Machine-learning estimates, not calculations

[surrogate r2SCAN] CdTe (space group F-43m), Si migration by the interstitial mechanism, zinc-blende, charge 0: migration barrier = 0.55 eV
[estimated r2SCAN] SiC (space group F-43m, cubic), N diffusing interstitially, 3C, 2- charge state: migration barrier = 2.22 eV
[ML-HSE06] BeO (space group P63mc, hexagonal), diffusion of O-site As via O vacancies, wurtzite, 3+ charge state: migration barrier = 3.23 eV
[ML-r2SCAN] YF3 (space group Pnma), Cr migration by the interstitial mechanism, orthorhombic, charge +3: migration barrier = 1.81 eV
[ML-HSE06] C (space group Fd-3m), Lu migration by the interstitial mechanism, diamond-cubic, charge +3: migration barrier = 2.74 eV
[surrogate r2SCAN] Sc2O3 (space group Ia-3, cubic), La diffusing interstitially, bixbyite, 3+ charge state: migration barrier = 2.22 eV
[estimated HSE06] ordered Hf0.5Zr0.5O2 (space group Pc, monoclinic), Ta diffusing interstitially, ordered ferroelectric, 1+ charge state: migration barrier = 2.1 eV
[ML-HSE06] ZrSiO4 (space group I41/amd, tetragonal), diffusion of O-site C via O vacancies, zircon-type, 2- charge state: migration barrier = 4 eV